Estimated by a model fitted to DFT

We ran estimated r²SCAN+rVV10 on a rhombohedral Ni3Se2 (01-12)/tetragonal SrGa4 (112) stack and found that its work of separation is 1.32 J/m².

We ran estimated r²SCAN+rVV10 on a cubic MgSe (100)/cubic KTaO3 (110) stack and found that its work of separation is 0.92 J/m².

When Pm-3m RuAl(110) on F-43m AlSb(111)A is calculated with estimated r²SCAN+rVV10 (remark: this method failed a lab check: work of separation), the work of separation is 2.31 J/m².

When Cu(001) on TaC(110) (rock salt structure) is calculated with estimated r²SCAN+rVV10 (remark: this method has passed no lab check, and failed one on pairs that react), the work of separation is 3.67 J/m².

When a rhombohedral NiS (11-20)/tetragonal BaTiO3 (110) stack is calculated with estimated r²SCAN+rVV10 (remark: this method failed a lab check: work of separation), the work of separation is 1.02 J/m².

When a CoAl (110) coating on TiSi-terminated Ti5Si3 (10−11) is calculated with estimated r²SCAN+rVV10 (remark: this method has passed no lab check, and failed one on pairs that react), the work of separation is 3.44 J/m².

When a β-Mn-type Mo3Al2C (110)/fcc Pt (110) stack is calculated with estimated r²SCAN+rVV10, the work of separation is 5.56 J/m².

When a rhombohedral Th3N4 (0001)/rhombohedral GeSb2Te4 (0001) stack is calculated with estimated r²SCAN+rVV10, the work of separation is 0.34 J/m².

We ran estimated r²SCAN+rVV10 on a trigonal HfTe2 (0001)/bcc Na (110) stack and found that its work of separation is 0.86 J/m².

We ran estimated r²SCAN+rVV10 on P6/mmm FeSn(0001) on I41/amd Sn(110) and found that its work of separation is 2.29 J/m².

When an antiperovskite Sr3BiN (100)/orthorhombic perovskite NaMgF3 (010) stack is calculated with estimated r²SCAN+rVV10, the work of separation is 1.01 J/m².

When P6/mmm YbSi2(11-20) on R-3m Ba2NF(01-12) is calculated with estimated r²SCAN+rVV10 (remark: this method failed a lab check: work of separation), the work of separation is 0.56 J/m².

We ran estimated r²SCAN+rVV10 on a hexagonal Y5Ge3 (0001)/cubic SrF2 (111) stack (remark: this method failed a lab check: work of separation) and found that its work of separation is 0.87 J/m².

When a cubic LaRu2 (111)/tetragonal Hf2Si (001) stack is calculated with estimated r²SCAN+rVV10, the work of separation is 3.2 J/m².

We ran estimated r²SCAN+rVV10 on a hexagonal NbN (10-10)/Cu3Au-type PaIr3 (100) stack and found that its work of separation is 3.21 J/m².

When Sr(001) on IrO2(110) (rutile structure) is calculated with estimated r²SCAN+rVV10 (remark: this method has passed no lab check, and failed one on pairs that react), the work of separation is 3.31 J/m².

When a hexagonal WC (10-10)/orthorhombic FeP2 (101) stack is calculated with estimated r²SCAN+rVV10 (remark: this method failed a lab check: work of separation), the work of separation is 3.49 J/m².

We ran estimated r²SCAN+rVV10 on P42/mnm MoO2(100) on Pnma NiSi(001) and found that its work of separation is 1.78 J/m².

When P-6m2 MoP(0001) on P3121 AlPO4(10-10) is calculated with estimated r²SCAN+rVV10 (remark: this method failed a lab check: work of separation), the work of separation is 1.19 J/m².

When a rhombohedral NiS (10-11)/tetragonal Mn2Au (110) stack is calculated with estimated r²SCAN+rVV10, the work of separation is 2.06 J/m².

When a cubic YIr2 (111)/B2 TbMg (100) stack is calculated with estimated r²SCAN+rVV10, the work of separation is 3.38 J/m².

When a cubic InAs (100)/orthorhombic Sr2In2O5 (100) stack is calculated with estimated r²SCAN+rVV10, the work of separation is 2.59 J/m².

We ran estimated r²SCAN+rVV10 on a rutile IrO2 (101)/orthorhombic Cu3Sn (001) stack and found that its work of separation is 2.04 J/m².

When a monoclinic NbTe2 (10-1)/CsCl-type YbIn (100) stack is calculated with estimated r²SCAN+rVV10, the work of separation is 1.56 J/m².